1. amorphous Al2O3-La2O3-HfO2 (32.6 mol% Al2O3 and 22.5 mol% La2O3, balance HfO2): ML-r2SCAN+rVV10 (remark: a learned potential made the glass) Young's modulus of elasticity 114 GPa
2. amorphous SnO2-ZnO-In2O3-MgO (27.2 mol% ZnO, 16.3 mol% MgO and 8.7 mol% In2O3, balance SnO2): ML-r2SCAN+rVV10 (remark: a learned potential made the glass) Young's modulus of elasticity 119 GPa